These notes report only estimates from a machine-learned model of what the named methods would give, not calculations or measurements. Some random noise has been added.

System: an interface between EuSi2 and Si(110) containing Mg on the Si sublattice (remark: an idealized interface); functional: estimated r2SCAN; best-site segregation energy (interface minus semiconductor interior): about -3.4 eV.
Here the cumulative binding energy for a cluster of two Bi and two Ga substituted next to a vacancy in silicon (remark: all defects neutral) is given by estimated HSE06 as 6.44 eV.
For Cd(0001)/V-ended VB2(0001) (aluminium diboride structure) with Ti impurities at 7.4e14 cm⁻² between film and substrate (remark: not checked against measurements), the relaxed work of separation (impurity left on the energetically preferred surface) at the estimated r2SCAN level of theory is 2.7 J/m².
Estimated HSE06 puts the neutral-pair binding energy (positive when the pair is more stable than its separate neutral parts) for O substituting for Ge next to the Cr-on-Ge substitution in germanium at 2.5 eV.
Checked the estimated r2SCAN+rVV10 relaxed separation work for the Ta(110)/β-gallia-type Al2O3(100) stack with 1.2e15 S atoms per square centimetre between the layers (remark: this method failed a lab check: a work of adhesion's change between two substrates) and got 0.66 J/m².
Modelling a defect pair in silicon with the Ta_i defect next to Ni on the Si sublattice with estimated HSE06, one finds that the neutral-pair binding energy (positive when the pair is more stable than its separate neutral parts) is 2.5 eV.
The estimated r2SCAN number for the relaxed work of separation (cost per unit area of detaching the film, with the impurity on the more favourable face) of N-ended Ti3AlN(001) (antiperovskite structure) coated with Ba(110), with C impurities at 1.4e15 cm⁻² at the boundary (remark: not checked against measurements) is 2.7 J/m2.
The short answer is that the estimated r2SCAN work of separation for CuAu(101) on MoO2(-101) (tugarinovite structure) with Cr at 7.4 atoms per nm² trapped beneath the film (remark: not checked against measurements) is about 1.4 J/m².
With estimated HSE06, the pairwise binding energy for C on the O sublattice and one Ge atom in place of a host Ti atom in adjacent positions in the rutile TiO2 lattice (remark: all defects neutral) is -0.87 eV.
The estimated r2SCAN prediction for the impurity-modified work of separation of NiAl(110) on orthorhombic perovskite-type LaScO3(100) with an amount of Zr equivalent to 1/4 ML between them (remark: not checked against measurements) is about 1.07 J/m2.
Estimated HSE06 puts the pair binding energy for a complex of one Sc atom in an interstitial position and Br occupying one Si site at nearest-neighbour separation in SiGe (F-43m) (remark: all defects neutral) at about 2.0 eV.
At the estimated HSE06 level, the binding energy (energy released when two neutral defects form a neutral pair) for a single Si atom replacing O adjacent to Si substituting for O in HfO2 (Pca21) is -0.2 eV.
